We used a machine-learned model to estimate what the named method would give for every value below; these are not calculations or measurements. Some random noise has been added.

For an interface between PtSn₄ and SiGe(110) containing the S-on-Si substitution (remark: an idealized interface), we find the estimated r2SCAN segregation energy (final minus initial energy as the dopant leaves the semiconductor interior for the best interface site) to be -2.5 eV.
The table lists the estimated r2SCAN interface segregation energy (lowest-energy interface site minus semiconductor bulk site) for the LaZn₅ (relaxed from COD 2233312)/Ge(001) heterointerface hosting one P atom in place of a host Ge atom (remark: an idealized interface) as about -1.45 eV.
Within the estimated r2SCAN approximation, the interface segregation energy (lowest-energy interface site minus semiconductor bulk site) for Zn at an interstitial site at the interface between amorphous ErLaO₃ and Si(001) (remark: an idealized interface; a learned potential made the glass) takes the value -2.0 eV.
As for a substitutional Sn atom at the interface of Lu on Si(111) (remark: an idealized interface), the segregation energy (minimum dopant energy over interface sites minus its energy within the semiconductor) with estimated r2SCAN comes out at -1.0 eV.
For P on a host lattice site at the Si(111) face beneath a layer of YSb (remark: an idealized interface), the segregation energy (energy change on moving the dopant from inside the semiconductor to its most stable interface site) at the estimated r2SCAN level of theory is about -2.40 eV.
For the segregation energy (minimum dopant energy over interface sites minus its energy within the semiconductor) of a substitutional S atom at the boundary between SiGe(110) and a film of VGe₂ (CrSi2 type) (remark: an idealized interface), estimated r2SCAN yields -2.4 eV.
We consider N substituting for Si located at the Si(111)/ZrGe boundary (remark: an idealized interface), for which the estimated r2SCAN segregation energy (energy change on moving the dopant from inside the semiconductor to its most stable interface site) is -3.64 eV.
In this work, the bulk-to-interface segregation energy for Ga on a host lattice site at the junction of Yb₃Ge₅ (AlB2 type with ordered vacancies) and Si(111) (remark: an idealized interface) at the estimated r2SCAN level is -0.8 eV.
Within estimated r2SCAN, the dopant segregation energy (best interface site relative to the semiconductor interior, negative if the interface is preferred) for the Mo₃Ga/Si(111) interface with a single vanadium interstitial (remark: an idealized interface) comes to -2.5 eV.
With exchange and correlation described by estimated r2SCAN, the dopant segregation energy for a single Cl interstitial in the interfacial region of Ga (α-gallium)/Si(111) (remark: an idealized interface) is -4.00 eV.
Here the bulk-to-interface segregation energy for Te occupying one Si site at the interface between Pt and Si(111) (remark: an idealized interface) is given by estimated r2SCAN as -1.5 eV.
Method: estimated r2SCAN; property: interface segregation energy; structure: a single C atom replacing Si sitting between the Ta₂B film and the Si(110) surface (remark: an idealized interface); value: about -0.7 eV.
What does estimated r2SCAN give for the dopant segregation energy of one Hf atom in an interstitial position sitting between the Er₅Si₃ film and the Si(001) surface (remark: an idealized interface)? about -2.54 eV.
Method: estimated r2SCAN; property: segregation energy (final minus initial energy as the dopant leaves the semiconductor interior for the best interface site); structure: substitutional Bi at an interface site in the TiAl₂/Si(001) stack (remark: an idealized interface); value: -0.5 eV.
Entry for an interstitial vanadium atom at the Si(111) face beneath a layer of Cd (hcp) (remark: an idealized interface): estimated r2SCAN best-site segregation energy (interface minus semiconductor interior) = -1.0 eV.
[estimated r2SCAN] The interface segregation energy for the SrSi (relaxed from COD 1538529)/Si(110) heterointerface hosting Mo at an interstitial site (remark: an idealized interface) is about -1.69 eV.
Our estimated r2SCAN estimate of the interfacial dopant segregation energy for C on a host lattice site at the junction of Pd₂As and Si(001) (remark: an idealized interface) is -0.42 eV.
